Values estimated by a neural network for materials that may not exist:

Crystal	Space group	Method	Predicted band gap [eV]
La3Zr3Ga3Fe9Ge7	I4/mmm, tetragonal	ML-DFT (r2SCAN)	0.00
Sr5MgGa2	I4/mcm, tetragonal	ML-DFT (r2SCAN)	0.00